ML-r2SCAN meta-GGA gives hexagonal Nb2Ti3GeC4(10-12) surface (P6_3/mmc) a surface energy of 2.31 J/m². ML-HSE06 hybrid DFT gives monoclinic LiH4PO8Se (P2_1) an estimated band gap of 6.42 eV. ML-r²SCAN+rVV10 with HSE06 band edges gives SrF2(111) covered by Pt3Sn(111) an electron barrier of 4.11 eV. an ML model of a learned potential predicts that non-crystalline 58.1SiO2-29Al2O3-12.9SrO (mol%) has a density of 2.70 g/cm³.